# Surrogate-model predictions

At the ML-HSE level, CaLaCuO2(BO3) (P4bm) shows an electronic permittivity of 3.96.
According to ML-r2SCAN+rVV10 with HSE06 band edges, 1L ZrSe2 supported on Ag(111) (remark: this method failed a lab check) has an electron barrier of 0.21 eV.